Predictions of a model fitted to DFT for materials that may not exist (not calculations).

| Formula | Symmetry | Method | Linear absorption coefficient (direct transitions, 589 nm) [per μm] |
|---|---|---|---|
| SrSnNb2O8 | C2/m | ML-r2SCAN shifted to the HSE06 gap | 0.0 |